All values below are estimates from a machine-learned model of what the named method would give, not calculations or measurements. Some random noise has been added.

Using ML-estimated r2SCAN meta-GGA, we find that the relaxed adhesion energy (work per area to split the interface, minimized over which surface keeps the impurity) for the Ag (111)-on-RuO<sub>2</sub> (101) interface carrying Cl at 8.2 atoms per nm² (remark: not checked against measurements) is 0.43 J/m2.
Going by ML-estimated r2SCAN meta-GGA, the dopant segregation energy for one Bi atom in place of a host Si atom at the interface between TiB and Si (100) (remark: an idealized interface) should be -1.2 eV.
Going by ML-estimated HSE06 hybrid DFT, the incremental interstitial binding energy for the complex formed when one Ta atom in an interstitial position joins a vacancy decorated with three As on adjacent substitutional sites in Ge (remark: all defects neutral) should be about 2.2 eV.
For the incremental interstitial binding energy for the complex formed when a single Li interstitial joins a cluster of two Ga substituted next to a vacancy in diamond-cubic Ge (Fd-3m) (remark: all defects neutral), the ML-estimated HSE06 hybrid DFT value is 1.0 eV.
Within the ML-estimated HSE06 hybrid DFT approximation, the interstitial trapping energy for Si containing the S_i defect attached to a vacant site bordered by four C in substitutional positions (remark: all defects neutral) takes the value 2.7 eV.
ML-estimated HSE06 hybrid DFT Eb (neutral pair from neutral constituents, energy released on pairing) for a defect pair of a lanthanum substitutional on indium and a chlorine interstitial defect in CuAu-I ordered InGaAs2 (P-4m2, tetragonal, long-range-ordered alloy): about 1.24 eV.
For Ir (001) deposited over 1.2e15 atoms/cm² of C on corundum-structured Al<sub>2</sub>O<sub>3</sub> (0001) (remark: this method failed a lab check: a work of adhesion's change between two substrates), we find the ML-estimated r2SCAN+rVV10 work of adhesion (energy per area to part the interface into relaxed surfaces, leaving the impurity where the energy is lower) to be 1.3 J/m2.
With exchange and correlation described by ML-estimated HSE06 hybrid DFT, the binding energy (positive if they attract) (between neutral defects) for tellurium substituting for phosphorus paired with a scandium interstitial defect in zinc-blende GaP (F4̄3m) is 0.2 eV.
For the Li_i defect at the boundary between Si (110) and a film of Mo<sub>3</sub>Ge (A15) (remark: an idealized interface), ML-estimated r2SCAN meta-GGA gives the bulk-to-interface segregation energy as -0.82 eV.
Next is a layer of Ag (001) on a substrate of Nb<sub>2</sub>O<sub>5</sub> (111) with 0.92 ML of B sandwiched between them (remark: this method failed a lab check: a work of adhesion's change between two substrates), where ML-estimated r2SCAN+rVV10 puts the relaxed work of separation at 1.3 J/m2.
The short answer is that the ML-estimated r2SCAN+rVV10 relaxed separation energy per unit area for AgMg (110) bonded to LaScO<sub>3</sub> (100) with a sheet density of 1.1e15 Mn atoms per cm² in between (remark: this method failed a lab check: a work of adhesion's change between two substrates) is 1.9 J/m2.
For a single Hf interstitial at the plane of contact between NiGe and Si (111) (remark: an idealized interface), ML-estimated r2SCAN meta-GGA gives the segregation energy per atom (most stable interface position minus a position inside the semiconductor) as about -2.2 eV.
Based on ML-estimated HSE06 hybrid DFT, the binding energy (neutral defects, positive if bound) for O on Ge's site next to interstitial Cr in zinc-blende SiGe (F-43m, an ordered alloy) is estimated at 2.1 eV.
For the interface between TiN (001) and RuSi (110) containing Mg at a coverage of 0.58 ML (remark: not checked against measurements), the separation energy per unit area (after relaxation, impurity kept on the side that minimizes the energy) at the ML-estimated r2SCAN meta-GGA level of theory is about 1.0 J/m2.
The predicted relaxed film-substrate work of separation for NiAl (110) on Y-ended YB<sub>2</sub> (11-21) with H at 0.58 monolayer coverage where the two meet (remark: this method has passed no lab check, and failed one on pairs that react), using ML-estimated r2SCAN+rVV10, is about 0.97 J/m2.
At the ML-estimated HSE06 hybrid DFT level, the E$_{bind}$ (isolated defects minus complex) for neutral defects for N$_{i}$-Ca$_{C}$ in diamond (carbon) is 3.77 eV.
The short answer is that the ML-estimated r2SCAN meta-GGA segregation energy per atom (most stable interface position minus a position inside the semiconductor) for a single Pd interstitial at the boundary between Si (111) and a film of Mo<sub>3</sub>Ga (relaxed from COD 4003990) (remark: an idealized interface) is about -1.6 eV.
